At the ML-r²SCAN level, Cr2IrRh in Cmmm shows an interband ε2 (1 eV) of 51.